Machine-learning estimates, not calculations

compound; symmetry; system; theory; remark; result
SiGe, ordered as zinc blende (the real alloy is random); -; Sn_Ge-N_i complex; ML-predicted HSE06; -; binding energy (positive if they attract) (Fermi level at the conduction band's bottom) 0.08 eV
silicon; -; extra, interstitial Ni atom beside a missing Si atom; ML-estimated HSE06; shallow levels aren't counted; (+1/0) level measured from the valence band maximum 0.11 eV
θ-Al2O3; C2/m; Sn_Al substitution beside Hf in place of one Al atom; ML-HSE06; -; fixed-charge binding energy for Hf_Al(0) + Sn_Al(-1) → Hf_Al–Sn_Al(-1) 0.9 eV
β-Ga2O3; -; complex of nitrogen on the oxygen site and phosphorus replacing a gallium atom; estimated HSE06; shallow levels aren't counted; E(+2/+1) − E_VBM 1.05 eV